formula & symmetry & case & functional & remark & result \\
\hline
Sr$_6$Zn$_5$In & No. 65 & In/Sr site exchange, charge: 0 & ML-r2SCAN & - & energy to exchange two nearby atoms 1.44 eV \\
CaPt$_3$(SI$_4$)$_6$ & No. 5 & - & ML-r2SCAN & - & hole mass 3.6 m_e \\
Cs$_3$LiZnSe$_2$I$_2$ & No. 119 & (118) facet & ML-r2SCAN+rVV10 & - & surface energy 0.30 J/m2 \\
Zn3Al2N4 & C2/c & Li on Zn's site & ML-r2SCAN with HSE06 band edges & further charges may be stable & transition level above valence band (0/-1) 0.51 eV \\
VNi$_3$ on top of InAs(001) & - & - & ML-r2SCAN with HSE06 band edges & this method failed a lab check & electron barrier -0.33 eV \\
α-In$_2$Se$_3$ monolayer (tetrahedral In down)/VN(100) interface & - & - & ML-r2SCAN+rVV10 & - & unrelaxed work of separation 0.42 J/m² \\
Cr$_7$Ag$_7$Te$_9$Mo & No. 62 & - & ML-r2SCAN+rVV10 & - & mean lattice thermal conductivity with one isotope of each element at 300 K by the Boltzmann equation in r2SCAN 0.68 W/(m K) \\
NaSr$_2$TaF$_8$ & No. 139 & - & ML-r2SCAN & - & energy of formation -3.63 eV/atom \\
Ga$_{0.125}$In$_{0.875}$As/Al$_{0.6875}$In$_{0.3125}$As heterostructure, coherently strained to (110)-oriented GaAs & - & - & ML-HSE06+SOC & this method failed a lab check & electron barrier from the first layer into the second 0.68 eV \\
amorphous Ti55Nb23Si22 oxide & - & - & ML-r2SCAN+rVV10 & a learned potential made the glass & Young's modulus 89 GPa \\
RbNaAuF & Pmn21 & - & ML-r2SCAN+rVV10 & - & mean electron mass 0.36 m_e \\
Cu$_2$MgSnS$_4$ (copper magnesium tin sulfide) & No. 31 & - & ML-HSEsol & - & estimated band gap 1.53 eV \\
Cs$_3$VSe$_2$O$_2$ & No. 84 & temperature: 300 K & ML-r2SCAN & - & isotopically pure lattice thermal conductivity 0.45 W/(m K) \\
Mg4SO7 & F-43m & (110) surface & ML-r2SCAN & - & ionization energy 5.53 eV \\
a-La$_{0.64}$Si$_{0.36}$O$_{1.39}$N$_{0.19}$ & - & - & an ML model of a learned potential & - & density 5.23 g/cm³ \\
K$_4$Rb$_2$Ba$_3$Be$_6$F$_{24}$ & No. 4 & - & ML-HSE06 & - & electronic permittivity 1.98 \\
SrPdSn$_4$ & No. 63 & (111) facet & ML-r2SCAN & - & surface energy 0.54 J/m2 \\
Ca$_2$Zr$_3$Mn$_3$Ni$_{10}$W$_6$ & No. 11 & (100) facet & ML-PBEsol & - & surface energy 1.77 J/m2 \\
AgBi6S4 & Cmcm & - & ML-r2SCAN & - & plasma frequency 2.90 eV \\
amorphous Al48Zr34La18 oxide & - & - & ML-r2SCAN+rVV10 & a learned potential made the glass & Young's modulus 123 GPa \\
GeSiTe3 & P-3 & (02-21) surface, from the bulk band edges & ML-HSE06 & - & ionization energy 5.35 eV \\
Ir (iridium) & No. 229 & Y as a dilute alloying solute & ML-r2SCAN & - & heat of solution from its element -0.88 eV \\
(NbO)(AsF6) & I213 & - & ML-r2SCAN+rVV10 & - & bulk modulus 16.8 GPa \\
CaGdMg$_2$ & No. 123 & Mg/Gd site exchange, charge: 0 & ML-r2SCAN & - & energy to exchange two nearby atoms 0.66 eV \\